Surrogate-model predictions

Formula  Method  Work of separation per unit area [J/m2]
bcc K (111)/hexagonal Hf5Si3 (0001)  estimated r²SCAN+rVV10  1.12